Estimated by a model fitted to DFT

estimated HSE06 predicts that the magnesium-oxygen pair (Mg_Hf–O_Hf) in baddeleyite-type hafnium dioxide has an association energy (Mg_Hf^{0} + O_Hf^{2+} -> (Mg_Hf–O_Hf)^{2+}, > 0 is attractive) of 1.23 eV. ML-predicted HSE06 gives Ga on N's site next to interstitial F in h-BN in P63/mmc an association energy (Ga_N^{+} + F_i^{+} -> (Ga_N–F_i)^{2+}, > 0 is attractive) of 3.52 eV. surrogate HSE06 gives the niobium-tantalum pair (Nb_In–Ta_Zn) in indium gallium zinc oxide in P2/m (an ordered alloy) an association energy (Nb_In^{2+} + Ta_Zn^{2+} -> (Nb_In–Ta_Zn)^{4+}, > 0 is attractive) of -0.93 eV. ML-estimated HSE06 gives the germanium-sodium pair (Ge_In–Na_In) in CuAu-I ordered InGaAs2 (an ordered alloy) an association energy (p-type limit, EF = Ev, > 0 is attractive) of 0.43 eV. ML-HSE06 predicts that the chlorine-lithium pair (Cl_O–Li_i) in beta-gallia has an association energy (Cl_O^{+} + Li_i^{+} -> (Cl_O–Li_i)^{2+}, > 0 is attractive) of -0.35 eV. ML-estimated HSE06 predicts that Hf on Al's site next to interstitial Mn in theta-Al2O3 in C2/m has an association energy (neutral pair from neutral constituents, > 0 is attractive) of 0.98 eV. estimated HSE06 predicts that the nitrogen-zinc pair (N_O–Zn_Si) in quartz (silicon dioxide) in P3_221 (remark: shallow levels aren't counted) has a (2−/3−) CTL above the VBM of 5.75 eV. estimated HSE06 gives F on O's site next to Ga on Zr's site in HfZrO4 in Pc (an ordered alloy) (remark: shallow levels aren't counted) a (0/2−) CTL above the VBM of 5.03 eV. ML-HSE06 predicts that Cr migration by the interstitial mechanism in SiC in P63mc (4H, charge +3) has a migration barrier of 3.17 eV. ML-estimated HSE06 gives the beryllium-germanium pair (Be_In–Ge_In) in bixbyite indium sesquioxide (remark: shallow levels aren't counted) a (+/0) CTL above the VBM of 0.96 eV. ML-HSE06 gives the chlorine-selenium pair (Cl_As–Se_As) in zinc-blende gallium(III) arsenide (remark: shallow levels aren't counted) a (3+/+) CTL below the CBM of 0.74 eV. estimated HSE06 gives the iron-oxygen pair (Fe_i–O_i) in germanium-I an association energy (p-type limit, EF = Ev, > 0 is attractive) of 0.41 eV. ML-estimated HSE06 predicts that the aluminum-cobalt pair (Al_Zr–Co_i) in m-zirconium oxide (remark: shallow levels aren't counted) has a (+/0) CTL below the CBM of 2.13 eV. ML-predicted HSE06 predicts that the cadmium-yttrium pair (Cd_Ga–Y_Ga) in wurtzite gallium(III) nitride in P6_3mc has an association energy (Cd_Ga^{0} + Y_Ga^{0} -> (Cd_Ga–Y_Ga)^{0}, > 0 is attractive) of 0.04 eV. ML-estimated HSE06 gives Ge migration by the interstitial mechanism in ZnTe in F-43m (zinc-blende, charge 0) a migration barrier of 0.54 eV. ML-HSE06 predicts that the carbon-lanthanum pair (C_O–La_Ti) in rutile titania in P4_2/mnm has an association energy (neutral pair from neutral constituents, > 0 is attractive) of 2.48 eV. ML-HSE06 gives diffusion of the Sc_Ga-V_Ga complex in zinc-blende gallium(III) antimonide (q=-1) a migration barrier of 1.76 eV. ML-HSE06 gives Zn on Si's site next to interstitial N in diamond cubic Si in Fd-3m an association energy (EF = Ev + Eg/2, > 0 is attractive) of 1.57 eV. ML-estimated HSE06 gives the aluminum-hafnium pair (Al_Zn–Hf_Zn) in cubic zinc(II) sulfide an association energy (EF = Ev + Eg/2, > 0 is attractive) of -0.73 eV. ML-HSE06 gives the gallium-tantalum pair (Ga_Mo–Ta_Mo) in 2H-molybdenum(IV) sulfide in P6_3/mmc (remark: shallow levels aren't counted) a (2−/3−) CTL above the VBM of 0.97 eV. estimated HSE06 predicts that Cl_i migration in bixbyite yttrium(III) oxide (q=-1) has a migration barrier of 1.52 eV. ML-HSE06 gives the manganese-oxygen pair (Mn_Si–O_i) in β-trisilicon tetranitride (remark: shallow levels aren't counted) a (+/0) CTL above the VBM of 1.07 eV. ML-r²SCAN gives Mn migration by the interstitial mechanism in CdTe in F-43m (zinc-blende, charge +2) a migration barrier of 0.5 eV. surrogate r²SCAN predicts that diffusion of the Ga_Al-V_Al complex in fcc aluminium has a migration barrier of 0.82 eV. ML-estimated HSE06 predicts that the lithium-tungsten pair (Li_La–W_La) in hexagonal lanthanum(III) oxide has an association energy (Li_La^{2-} + W_La^{2+} -> (Li_La–W_La)^{0}, > 0 is attractive) of 0.86 eV. estimated r²SCAN predicts that Ag migration by the interstitial mechanism in AlN in P63mc (wurtzite, charge +2) has a migration barrier of 1.09 eV. estimated HSE06 predicts that W_i migration in bixbyite scandium(III) oxide (q=+2) has a migration barrier of 2.43 eV. ML-predicted HSE06 predicts that the calcium-calcium pair (Ca_Sr–Ca_Ti) in antiferrodistortive strontium titanium oxide has an association energy (Ca_Sr^{0} + Ca_Ti^{2-} -> (Ca_Sr–Ca_Ti)^{2-}, > 0 is attractive) of -0.02 eV. surrogate HSE06 predicts that interstitial Cl next to interstitial K in α-quartz GeO2 in P3121 (remark: shallow levels aren't counted) has a (+/0) CTL above the VBM of 2.69 eV.